Estimated by a model fitted to DFT

{"formula": "TiO2", "sg": "I41/amd", "case": "Se migration by the vacancy mechanism, anatase, on O's site, paired with a vacancy of O, charge +2", "xc": "ML-r2SCAN", "migration barrier [eV]": 2.2}
{"formula": "zinc-blende Si0.5Ge0.5", "sg": "F-43m, No. 216", "case": "C at the Ge position complexed with B at the Ge position (C(Ge)–B(Ge)), compositionally ordered alloy", "xc": "surrogate HSE06", "binding energy Eb for Fermi level at the valence band maximum (isolated defects minus complex) [eV]": -0.27}
{"formula": "WS2", "sg": "P63/mmc, No. 194", "case": "Si hopping between interstitial positions, bulk 2H, q=0", "xc": "ML-estimated r2SCAN", "migration barrier [eV]": 0.93}
{"formula": "baddeleyite (ZrO2)", "case": "Ta at the Zr position complexed with As at the O position (Ta(Zr)–As(O))", "xc": "estimated HSE06", "binding energy Eb for (As(O)–Ta(Zr))^{2+} formed from As(O)^{+} + Ta(Zr)^{+} (isolated defects minus complex) [eV]": 0.13}
{"formula": "C", "sg": "Fd-3m", "case": "O on C's site next to interstitial Fe", "xc": "surrogate HSE06", "remark": "shallow levels aren't counted", "trap level Et − Ev (+/0) [eV]": 2.26}
{"formula": "4H-SiC", "case": "Mg at the Si position complexed with Bi at the C position (Mg(Si)–Bi(C))", "xc": "surrogate HSE06", "binding energy Eb for Fermi level at the valence band maximum (isolated defects minus complex) [eV]": 1.82}
{"formula": "wurtzite AlN", "sg": "P63mc", "case": "Ag on Al's site next to Ga on Al's site", "xc": "estimated HSE06", "binding energy Eb for (Ag(Al)–Ga(Al))^{+} formed from Ag(Al)^{+} + Ga(Al)^{0} (isolated defects minus complex) [eV]": 0.03}
{"formula": "monoclinic HfO2", "case": "N interstitial complexed with the N interstitial (N(i)–N(i))", "xc": "ML-HSE06", "remark": "shallow levels aren't counted", "trap level Et − Ev (4+/2+) [eV]": 1.18}
{"formula": "bixbyite In2O3", "case": "C at the O position complexed with As at the In position (C(O)–As(In))", "xc": "ML-estimated HSE06", "remark": "shallow levels aren't counted", "trap level Et − Ev (8+/6+) [eV]": 0.35}
{"formula": "CdTe", "case": "Mn hopping between interstitial positions, q=+3", "xc": "ML-estimated HSE06", "migration barrier [eV]": 0.75}
{"formula": "θ-Al2O3", "sg": "C2/m", "case": "Ge on Al's site next to interstitial H", "xc": "ML-predicted HSE06", "binding energy Eb for (Ge(Al)–H(i))^{0} formed from Ge(Al)^{+} + H(i)^{-} (isolated defects minus complex) [eV]": 1.23}
{"formula": "ZnO", "case": "Li interstitial complexed with Sn at the Zn position (Li(i)–Sn(Zn))", "xc": "estimated HSE06", "binding energy Eb for Fermi level at the valence band maximum (isolated defects minus complex) [eV]": -0.95}
{"formula": "rutile GeO2", "sg": "P42/mnm", "case": "Ca on Ge's site next to Mo on Ge's site", "xc": "ML-estimated HSE06", "binding energy Eb for neutral defects (isolated defects minus complex) [eV]": 5.13}
{"formula": "InGaZnO4", "sg": "P2/m, No. 10", "case": "Re at the In position complexed with antisite Ga on the Zn sublattice (Re(In)–Ga(Zn)), compositionally ordered alloy", "xc": "ML-predicted HSE06", "binding energy Eb for (Ga(Zn)–Re(In))^{2+} formed from Ga(Zn)^{+} + Re(In)^{+} (isolated defects minus complex) [eV]": -0.29}
{"formula": "cubic Sc2O3", "case": "Si at the O position complexed with Cl at the O position (Si(O)–Cl(O))", "xc": "ML-HSE06", "binding energy Eb for neutral defects (isolated defects minus complex) [eV]": 2.36}
{"formula": "Si", "case": "Na interstitial complexed with Te at a substitutional site (Na(i)–Te(Si))", "xc": "ML-HSE06", "binding energy Eb for (Te(Si)–Na(i))^{+} formed from Te(Si)^{0} + Na(i)^{+} (isolated defects minus complex) [eV]": 0.41}
{"formula": "ordered Hf0.5Zr0.5O2", "sg": "Pc, No. 7", "case": "Zn at the Hf position complexed with Ge at the Hf position (Zn(Hf)–Ge(Hf)), compositionally ordered alloy", "xc": "ML-predicted HSE06", "binding energy Eb for Fermi level at the conduction band minimum (isolated defects minus complex) [eV]": -0.32}
{"formula": "NiSi", "sg": "Pnma, No. 62", "case": "vacancy-assisted diffusion of substitutional C on Ni sites, orthorhombic", "xc": "ML-r2SCAN", "migration barrier [eV]": 2.08}
{"formula": "tetragonal rutile SnO2", "case": "Ti at the Sn position complexed with Cd at the Sn position (Ti(Sn)–Cd(Sn))", "xc": "surrogate HSE06", "binding energy Eb for neutral defects (isolated defects minus complex) [eV]": 0.72}
{"formula": "Ge", "case": "C interstitial complexed with Zn at a substitutional site (C(i)–Zn(Ge))", "xc": "ML-estimated HSE06", "binding energy Eb for Fermi level at the valence band maximum (isolated defects minus complex) [eV]": 1.38}
{"formula": "GaN", "case": "Zn at the Ga position complexed with Lu at the Ga position (Zn(Ga)–Lu(Ga))", "xc": "ML-estimated HSE06", "remark": "shallow levels aren't counted", "trap level Et − Ev (0/-) [eV]": 0.4}
{"formula": "quartz (SiO2)", "sg": "P3221, No. 154", "case": "H interstitial complexed with Fe at the Si position (H(i)–Fe(Si))", "xc": "ML-predicted HSE06", "binding energy Eb for (Fe(Si)–H(i))^{+} formed from Fe(Si)^{0} + H(i)^{+} (isolated defects minus complex) [eV]": 0.4}
{"formula": "InP", "case": "Cr interstitial complexed with Ta at the In position (Cr(i)–Ta(In))", "xc": "ML-predicted HSE06", "remark": "shallow levels aren't counted", "trap depth Ec − Et (3+/2+) [eV]": 1.13}
{"formula": "rhombohedral perovskite LaAlO3", "case": "H interstitial complexed with Fe at the Al position (H(i)–Fe(Al))", "xc": "ML-HSE06", "binding energy Eb for (Fe(Al)–H(i))^{+} formed from Fe(Al)^{0} + H(i)^{+} (isolated defects minus complex) [eV]": 0.18}